Q: What does ML-r²SCAN give for In solute in Ag at 600 K?
A: The Gibbs energy of GB segregation is -0.12 eV.

Q: What does ML-r2SCAN+rVV10 with HSE06 band edges give for a K_{Ba} center in Ba1 Ca5 Te6 (C2/m, monoclinic) (remark: further charges may be stable)?
A: The trap level Et − Ev (0/−1) is 0.08 eV.